F-43m ZnSe(110) on Pna21 ZnGeN2(010) by ML-r2SCAN+rVV10 with HSE06 band edges -> VBM of ZnSe relative to ZnGeN2 0.83 eV